Surrogate-model predictions

monoclinic HfO2 (P21/c), one Co atom in an interstitial position as a nearest neighbour of Ta on the Hf sublattice
functional: surrogate HSE06
binding energy for E_F pinned at the host's own trapped hole's level: -0.56 eV

C (Fd-3m), Sn on C's site next to vanadium (V, which isn't a vacancy) on C's site
functional: ML-predicted DFT-HSE06
binding energy for Sn_C× + vanadium_C× → (Sn_C-vanadium_C)× (> 0 is attractive): -0.23 eV